# Learned estimates of DFT results for known or invented materials (not simulated directly)

When ZrReH3(010) surface [Cmcm] is calculated with ML-r²SCAN+rVV10, the work function Φ is 3.5 eV.
When K4BaU3O12(100) surface [Pna21] (from the bulk band edges) is calculated with ML-r²SCAN, the ionisation energy is 4.3 eV.